Surrogate-model predictions

Calculations on the Cl_i-H_i pair in wurtzite AlN with ML-estimated HSE06 yield a reaction energy gain for Cl_i(-1) + H_i(-1) → Cl_i–H_i(-2) of -0.03 eV.
With estimated HSE06, we obtain for one Sr atom in place of a host Zr atom with interstitial Na as its nearest neighbour in monoclinic ZrO2 (P21/c) a complex binding energy for total charge -1 of 0.6 eV.
Calculations on Cd in place of one Zr atom next to a H_i interstitial in zircon, ZrSiO4 with ML-estimated HSE06 yield an association energy for Cd_Zr(-2) + H_i(-1) → Cd_Zr–H_i(-3) of -0.59 eV.
With surrogate HSE06, we obtain for S in place of one O atom next to a Na atom at an interstitial site in theta-Al2O3 (remark: shallow levels aren't counted) a thermodynamic +2/+1 level above the valence band of 0.8 eV.